GaN with an amorphous Zr0.8Ho0.2O1.9 overlayer by ML-r2SCAN with hybrid band edges (remark: a learned potential made the glass; this method failed a lab check; 4f levels left out) -> conduction-band offset ΔEc (barrier for electrons) 1.37 eV